Machine-learning estimates, not calculations

## hexagonal YCu5(10-10)/hexagonal Pt2B(0001)
ML-estimated r2SCAN+rVV10 results
work per unit area to separate the interface into two free surfaces: 4 J/m²

## cubic YH2(111)/hexagonal TaB2(10-11)
ML-estimated r2SCAN+rVV10 results
work per unit area to separate the interface into two free surfaces: 2 J/m²

## hexagonal TaGe2(0001)/tetragonal CuPN2(100)
ML-estimated r2SCAN+rVV10 results
remark: this method failed a lab check: work of separation
work per unit area to separate the interface into two free surfaces: 2.7 J/m²

## tetragonal NbRu(101)/hexagonal Er(0001)
ML-estimated r2SCAN+rVV10 results
work per unit area to separate the interface into two free surfaces: 3.6 J/m²